# Machine-learning estimates for real and hypothetical materials (not first-principles results)

ML-r²SCAN on a learned potential's paths gives Ga hopping between interstitial positions in CaGa₃Se₉Te₂V₃ (Ima2) (ion charge: 1, path: the easiest) a migration barrier Em of 0.5 eV.
ML-r²SCAN+rVV10 on a learned potential's paths predicts that Ba vacancy hopping in Al₂As₄Ba₃ (C2/c) (ion charge: 2, path: the easiest) has a migration barrier Em of 0.9 eV.
ML-r²SCAN+rVV10 on a learned potential's paths predicts that Te vacancy hopping in Sb₃ScTe₆ (R3̄m) (ion charge: -2, path: the easiest) has a migration barrier Em of 1.3 eV.
ML-r²SCAN on a learned potential's paths gives Ga vacancy hopping in Ga₂Na₂Te₃ (R32) (ion charge: 1, path: the easiest) a migration barrier Em of 0.8 eV.
ML-HSE06 on a learned potential's paths predicts that S hopping between interstitial positions in Cu₂S₃Si (Cmc2₁) (path: the easiest) has a migration barrier Em of 0.6 eV.
ML-HSE06 on a learned potential's paths predicts that V migration by the interstitial mechanism in KVOTe (P4/nmm) (charge: 1, path: the easiest) has a migration barrier Em of 0.9 eV.
ML-r²SCAN+rVV10 on a learned potential's paths predicts that Se migration by the interstitial mechanism in Na3CuSe2 (R-3c) (path: the easiest) has a migration barrier Em of 0.5 eV.
ML-HSE06 on a learned potential's paths predicts that Ca vacancy hopping in Ca₇O₂₄SrTi₈ (I4mm) (ion charge: 2, path: the easiest) has a migration barrier Em of 2.6 eV.
ML-r²SCAN on a learned potential's paths gives O vacancy hopping in O₈RuZr₃ (P1) (ion charge: -2, path: the easiest) a migration barrier Em of 0.8 eV.
ML-HSE06 on a learned potential's paths gives Sr vacancy hopping in O₈P₂SrTa (C2/m) (ion charge: 2, path: the easiest) a migration barrier Em of 1.8 eV.
ML-r²SCAN on a learned potential's paths gives Mg vacancy hopping in MgNi₂P₂ (I4/mmm) (path: the easiest) a migration barrier Em of 1.7 eV.
ML-r²SCAN on a learned potential's paths predicts that Sb hopping between interstitial positions in Eu₂O₆SbSc (Fm3̄m) (ion charge: 1, path: the easiest) has a migration barrier Em of 1.2 eV.
ML-r²SCAN on a learned potential's paths gives Ge vacancy hopping in GeHf (Pnma) (path: the easiest) a migration barrier Em of 0.7 eV.
ML-HSE06 on a learned potential's paths gives Cl vacancy hopping in AgCdCl₄Na (Imma) (ion charge: -1, path: the easiest) a migration barrier Em of 0.3 eV.
ML-r²SCAN on a learned potential's paths gives O vacancy hopping in O₁₂Pb₄SnTi₃ (I4mm) (ion charge: -2, path: the easiest) a migration barrier Em of 0.6 eV.
ML-r²SCAN+rVV10 on a learned potential's paths gives Se vacancy hopping in LiSe (C2/m) (ion charge: -2, path: the easiest) a migration barrier Em of 0.6 eV.
ML-HSE06 on a learned potential's paths predicts that Zn migration by the vacancy mechanism in ZnGeSb2 (I-42d) (charge: 2, path: the easiest) has a migration barrier Em of 1.4 eV.
ML-HSE06 on a learned potential's paths predicts that Co migration by the vacancy mechanism in Co2GeO4 (Pnma) (charge: 2, path: the easiest) has a migration barrier Em of 0.7 eV.
ML-r²SCAN on a learned potential's paths predicts that Pd vacancy hopping in Pd₇Te₃Zr (Pm3̄n) (path: the easiest) has a migration barrier Em of 0.8 eV.
ML-HSE06 on a learned potential's paths gives Ca vacancy hopping in CaO₅Sn₂ (P1̄) (ion charge: 2, path: the easiest) a migration barrier Em of 3.0 eV.
ML-HSE06 on a learned potential's paths gives Sn vacancy hopping in CSn (F4̄3m) (ion charge: 3, path: the easiest) a migration barrier Em of 1.9 eV.
ML-r²SCAN on a learned potential's paths predicts that Nb vacancy hopping in Nb₂CH₂ (P2₁/c) (path: the easiest) has a migration barrier Em of 3.3 eV.
ML-HSE06 on a learned potential's paths gives Te hopping between interstitial positions in CdTe₂Zn (P4̄m2) (path: the easiest) a migration barrier Em of 0.2 eV.
ML-HSE06 on a learned potential's paths predicts that O vacancy hopping in Mg₄Nb₂O₉ (P3̄c1) (ion charge: -2, path: the easiest) has a migration barrier Em of 1.1 eV.